I4/mcm BaTe2(100) on Pnma SrCaSn(100) was studied in ML-r²SCAN+rVV10 with HSE06 band edges, where its valence offset (film less substrate) equals -0.47 eV.
Within ML-r²SCAN, Ca₃GaFe₃As₆Rh₉(102) surface [Pmc2₁] is found to have a surface energy of 1.35 J/m2.